Estimated by a model fitted to DFT

Task: estimate the surrogate r²SCAN+rVV10 result for cubic VH2(111)/rock-salt InTe(110).
Answer: work of interfacial separation 0.86 J/m^2

Task: estimate the surrogate r²SCAN+rVV10 result for rutile IrO2(110)/orthorhombic Ba2PdF6(100) (remark: this method failed a lab check: work of separation).
Answer: work of interfacial separation 2.2 J/m^2